Neural-network predictions for known or invented materials

ML-r2SCAN+rVV10 gives Ba₂C₂FKO₆ [P6₃/mmc] a hole effective mass of 2.22 m_e.
ML-r2SCAN predicts that N₆SbScTe [P3̄1c] has a hole effective mass of 1.05 m_e.
ML-r2SCAN+rVV10 predicts that Ba₂CeBeSe₅ (barium cerium beryllium selenide) [Cmc2₁] has a hole effective mass of 1.53 m_e.
ML-r2SCAN+U predicts that CuCrF₈ (copper chromium fluoride) [P1̄] has a hole effective mass of 12.7 m_e.
ML-r2SCAN+U predicts that B₂O₁₂Rb₃Ta₃ [P6̄2m] has a hole effective mass of 5.8 m_e.
ML-HSE06 with spin-orbit coupling where it matters, averaged at 300 K, over all directions gives Y₂SnS₅ (yttrium tin sulfide) [Imm2] a direction-averaged hole mass from HSE06 of 0.96 m_e.
ML-r2SCAN+U predicts that GdAlF₆ (gadolinium aluminum fluoride) [R3̄] has a hole effective mass of 10.4 m_e.
ML-r2SCAN+rVV10 predicts that CsF₆I₆KNa₁₀ [P1̄] has a hole effective mass of 2.62 m_e.
ML-r2SCAN gives Ra4Pu2Ni8Pt2S12O7 [P2/c] a hole effective mass of 8.8 m_e.
ML-r2SCAN+rVV10 predicts that Zr₂GaBr₅ (zirconium gallium bromide) [Amm2] has a hole effective mass of 0.42 m_e.
ML-r2SCAN+rVV10 gives C₁₀H₈Cl₂O₃ [Cc] a hole effective mass of 9.3 m_e.
ML-r2SCAN gives KCe₂N₃ (potassium cerium nitride) [P6₃/mmc] a hole effective mass of 1.69 m_e.
ML-r2SCAN+rVV10 gives RbPdPS4 [Fmm2] a hole effective mass of 2.84 m_e.
ML-r2SCAN gives Be2GeON2 [Cmc21] a hole effective mass of 1.36 m_e.
ML-r2SCAN, averaged at 300 K, over all directions gives Li₄CuTaO₆ (lithium copper tantalum oxide) [C2] an average hole effective mass of 4.3 m_e.
ML-r2SCAN gives Ag2F3 [C2/c] a hole effective mass of 3.9 m_e.
ML-r2SCAN predicts that F₇SiY [P2₁] has a hole effective mass of 15.6 m_e.
ML-r2SCAN+rVV10 predicts that C₁₃H₁₁Cl₂NO [P1̄] has a hole effective mass of 8.4 m_e.
ML-HSE06 with spin-orbit coupling where it matters, averaged at 300 K, over all directions gives CaPdF5 [Immm] a direction-averaged hole mass from HSE06 of 0.46 m_e.
ML-r2SCAN predicts that C₅Ca₅Mg₄O₂₀Zn₆ [Pmn2₁] has a hole effective mass of 3.4 m_e.
ML-r2SCAN+rVV10 predicts that NaAgPdBr6 [P-31c] has a hole effective mass of 2.77 m_e.
ML-r2SCAN gives SrCu(SeO3)2 [Pmm2] a hole effective mass of 7.0 m_e.
ML-r2SCAN+rVV10 gives Li₂Mo₃SSe₃ [P1] a hole effective mass of 2.15 m_e.
ML-r2SCAN+rVV10 predicts that KCrP2SeS6 [C2] has a hole effective mass of 3.4 m_e.